Estimated by a model fitted to DFT

cubic RbCaF₃(110) on cubic K₂S(110) by surrogate r²SCAN+rVV10 → work of separation 0.5 J m-2
orthorhombic Ta₅B₆(010) on orthorhombic Co₂Si(101) by surrogate r²SCAN+rVV10 → work of separation 6.12 J m-2
Al(001)/SnO₂(101) interface by surrogate r²SCAN+rVV10 (remark: this method failed a lab check: a work of adhesion's change between two substrates) → work of separation 2.75 J m-2
tetragonal TbAsO₄(100) on monoclinic V₂O₅(001) by surrogate r²SCAN+rVV10 → work of separation 0.58 J m-2
Pd(111)/Ti-terminated Ti₃AlC₂(0001) interface by surrogate r²SCAN+rVV10 (remark: this method has passed no lab check, and failed one on pairs that react) → work of separation 5.59 J m-2
cubic HoS(100) on hexagonal Ru(0001) by surrogate r²SCAN+rVV10 → work of separation 2.51 J m-2
orthorhombic FeP₂(101) on cubic BP(100) by surrogate r²SCAN+rVV10 → work of separation 2.63 J m-2
monoclinic MoO₂(100) on tetragonal MnGa(001) by surrogate r²SCAN+rVV10 → work of separation 2.51 J m-2
rhombohedral MoB₂(011̄2) on hexagonal MoP(0001) by surrogate r²SCAN+rVV10 → work of separation 4.74 J m-2
hexagonal Ti(0001) on cubic LaMg(100) by surrogate r²SCAN+rVV10 → work of separation 2.49 J m-2
orthorhombic NiGe(101) on cubic Na₂O(111) by surrogate r²SCAN+rVV10 (remark: this method failed a lab check: work of separation) → work of separation 0.87 J m-2
hexagonal Ho(101̄1) on cubic DyH₂(111) by surrogate r²SCAN+rVV10 → work of separation 1.65 J m-2
R-3m Pt2Te3(0001) on Cmcm TiSi2(010) by surrogate r²SCAN+rVV10 → work of separation 1.55 J m-2
tetragonal SeO₂(100) on tetragonal LuPO₄(110) by surrogate r²SCAN+rVV10 → work of separation 0.63 J m-2
cubic Ni₃Si(111) on hexagonal Zr₅Ge₃(0001) by surrogate r²SCAN+rVV10 → work of separation 3.75 J m-2
P-3m1 HfTe2(0001) on F-43m BeTe(111)B by surrogate r²SCAN+rVV10 (remark: this method failed a lab check: work of separation) → work of separation 0.28 J m-2
Ga(010)/SrF₂(110) interface by surrogate r²SCAN+rVV10 (remark: this method failed a lab check: a work of adhesion's change between two substrates) → work of separation 0.42 J m-2
Fd-3m Co3O4(110) on Pnma YScO3(001) by surrogate r²SCAN+rVV10 → work of separation 2.64 J m-2
F-43m GaN(110) on I41/amd Mg2NF(001) by surrogate r²SCAN+rVV10 → work of separation 1.3 J m-2
R-3m MgB9N(0001) on R-3c Cr2O3(01-12) by surrogate r²SCAN+rVV10 → work of separation 2.19 J m-2
cubic HoRh(100) on rhombohedral LiRhO₂(101̄4) by surrogate r²SCAN+rVV10 (remark: this method failed a lab check: work of separation) → work of separation 3.46 J m-2
RuAl(110)/MgSiN₂(100) interface by surrogate r²SCAN+rVV10 (remark: this method failed its lab check) → work of separation 2.22 J m-2
tetragonal Mo₅Ge₃(100) on cubic YNi₂(100) by surrogate r²SCAN+rVV10 → work of separation 2.92 J m-2
cubic Ag(110) on cubic NiAl(110) by surrogate r²SCAN+rVV10 → work of separation 2.52 J m-2
Fm-3m ThN(111) on Fm-3m K2PdCl6(110) by surrogate r²SCAN+rVV10 (remark: this method failed a lab check: work of separation) → work of separation 2.85 J m-2
rhombohedral CdCN₂(011̄2) on trigonal Ag₂BaS₂(101̄1) by surrogate r²SCAN+rVV10 → work of separation 0.58 J m-2
rhombohedral Bi(0001) on cubic ZnTe(111)B by surrogate r²SCAN+rVV10 (remark: this method failed a lab check: work of separation) → work of separation 0.39 J m-2
P-3m1 PtSe2(0001) on C2/c Ba2ZnO3(001) by surrogate r²SCAN+rVV10 (remark: this method failed a lab check: work of separation) → work of separation 0.46 J m-2
Imma BaAg2(011) on R-3m CaGa2As2(11-20) by surrogate r²SCAN+rVV10 (remark: this method failed a lab check: work of separation) → work of separation 1.22 J m-2
cubic Co₂MnSi(111) on tetragonal SnO₂(100) by surrogate r²SCAN+rVV10 (remark: this method failed a lab check: work of separation) → work of separation 2.29 J m-2
P4/nmm SnO(001) on Pnma LaFeO3(100) by surrogate r²SCAN+rVV10 → work of separation 0.48 J m-2
trigonal Co₂AlSi₂(0001) on orthorhombic Pd₃Te₂(110) by surrogate r²SCAN+rVV10 → work of separation 2.62 J m-2